Machine-learning estimates, not calculations

Task: estimate the estimated r2SCAN+rVV10 result for tetragonal PaAs₂(001) deposited on tetragonal MnIr(101).
Answer: work of separation 2.75 J/m²

Task: estimate the estimated r2SCAN+rVV10 result for tetragonal Nb₄N₅(001) deposited on cubic LaSn₃(100).
Answer: work of separation 2.1 J/m²

Q: What does estimated r2SCAN+rVV10 give for W(111) [Im-3m] deposited on rhombohedral CaPtF₆(01-12) (remark: this method failed a lab check: work of separation)?
A: The work of separation is 3 J/m².

Task: estimate the estimated r2SCAN+rVV10 result for I4/mmm WSi2(101) on I4/mmm TiH2(101).
Answer: work of separation 2.58 J/m²

Task: estimate the estimated r2SCAN+rVV10 result for trigonal Cs₂PtC₂(10-10) deposited on monoclinic GdTaO₄(001).
Answer: work of separation 0.49 J/m²

Task: estimate the estimated r2SCAN+rVV10 result for C2/m CoGe(100) on P-3m1 CaO2H2(0001) (remark: this method failed a lab check: work of separation).
Answer: work of separation 0.41 J/m²

Q: What does estimated r2SCAN+rVV10 give for cubic LuPd(100) deposited on tetragonal Bi₂OS₂(001) (remark: this method failed a lab check: work of separation)?
A: The work of separation is 3.3 J/m².

Task: estimate the estimated r2SCAN+rVV10 result for Fm-3m Co2MnSi(110) on Cmc21 Ag2GeS3(100) (remark: this method failed a lab check: work of separation).
Answer: work of separation 1.61 J/m²

Q: What does estimated r2SCAN+rVV10 give for tetragonal Mo₅Si₃(110) deposited on cubic BaSnO₃(110) (remark: this method failed a lab check: work of separation)?
A: The work of separation is 2.66 J/m².

Q: What does estimated r2SCAN+rVV10 give for tetragonal ZrAl₃(001) deposited on tetragonal Mo₂B(001)?
A: The work of separation is 4.71 J/m².

Task: estimate the estimated r2SCAN+rVV10 result for the interface between Cd(0001) and Ti-terminated 211 MAX-structured Ti₂SC(0001) (remark: this method has passed no lab check, and failed one on pairs that react).
Answer: work of separation 2.93 J/m²

Q: What does estimated r2SCAN+rVV10 give for tetragonal NbGa₃(001) deposited on tetragonal Cu₂ZnGeTe₄(001) (remark: this method failed a lab check: work of separation)?
A: The work of separation is 1.73 J/m².

Q: What does estimated r2SCAN+rVV10 give for cubic GaP(110) deposited on orthorhombic BaB₂Se₆(001)?
A: The work of separation is 0.29 J/m².

Q: What does estimated r2SCAN+rVV10 give for cubic ScAl₃(100) deposited on cubic SrO(100) (remark: this method failed a lab check: work of separation)?
A: The work of separation is 0.89 J/m².

Task: estimate the estimated r2SCAN+rVV10 result for cubic Ta₃Al₂C(100) deposited on trigonal Zr₅Te₆(11-20).
Answer: work of separation 3.44 J/m²

Q: What does estimated r2SCAN+rVV10 give for hexagonal MoTe₂(0001) deposited on rhombohedral GeSb₂Te₄(0001)?
A: The work of separation is 0.26 J/m².

Q: What does estimated r2SCAN+rVV10 give for Cmcm YGe(111) on Fm-3m NdTe(100)?
A: The work of separation is 1.16 J/m².

Q: What does estimated r2SCAN+rVV10 give for hexagonal Ta₃AlC₂(0001) deposited on cubic TmTl(110)?
A: The work of separation is 3.17 J/m².

Q: What does estimated r2SCAN+rVV10 give for P63/mmc Cr2AlC(0001) on Pnma LaBO3(011) (remark: this method failed a lab check: work of separation)?
A: The work of separation is 0.77 J/m².

Task: estimate the estimated r2SCAN+rVV10 result for cubic MgTe₂(100) deposited on orthorhombic Pb₃O₄(100).
Answer: work of separation 0.74 J/m²

Task: estimate the estimated r2SCAN+rVV10 result for tetragonal Nb₅Se₄(100) deposited on cubic YAg(100).
Answer: work of separation 1.65 J/m²

Q: What does estimated r2SCAN+rVV10 give for Ama2 Sr2SnS4(010) on F-43m LiZnP(110)?
A: The work of separation is 0.84 J/m².

Q: What does estimated r2SCAN+rVV10 give for cubic Fe(100) deposited on cubic TaN(100)?
A: The work of separation is 3.03 J/m².

Task: estimate the estimated r2SCAN+rVV10 result for tetragonal Gd₂BiO₂(001) deposited on tetragonal FePd(101).
Answer: work of separation 3.05 J/m²